Surrogate-model predictions

When the Ni$_2$Si(210)–CoAl(110) interface is calculated with estimated r²SCAN+rVV10 (remark: this method has passed no lab check, and failed one on pairs that react), the work of separation is 3.87 J/m².
When CsCl-type PrMg(110) covered by hexagonal TaS$_2$(0001) is calculated with estimated r²SCAN+rVV10, the work of separation is 2.36 J/m².